Estimates, from a fitted model

Columns: ML-estimated Vickers hardness H_V [GPa]; ML-estimated modulus of compression [GPa]; ML-estimated Debye temperature Θ_D [kelvin]; ML-estimated elastic modulus [GPa]; ML-estimated highest Raman-active frequency [wavenumbers]
Li₆DySi₄ 4.5, 52, 495, 95, 480
YSiPt₂ 6.7, 160, 287, 182, 350
Ru5Pt 3.3, 310, 471, 422, 250
Mn₂GaB₂ 7.1, 130, 564, 226, 790
V₅Ge₂.₇₅Cu₀.₂₅ 6.5, 160, 495, 215, 340
HfSTiVZr 6.1, 130, 321, 176, 400
Cd₂PtH₁₈C₆ 1.4, 14, 240, 18.9, 3300
Tl₃AsO₃ 1.0, 26, 139, 23.1, 650
TaPO (P2₁/c) 12, 220, 441, 257, 630
manganese diantimonide 2.6, 49, 246, 81, 200
Si₀.₀₆₈Ge₀.₉₁₆Al₀.₀₀₀₈Sn₀.₀₁₅₂ (Fd3̄m) 6.9, 74, 362, 114, 390
Nb0.9V0.1S0.98 7.2, 160, 417, 222, 420
AgRhTe₄ 1.9, 56, 179, 60, 200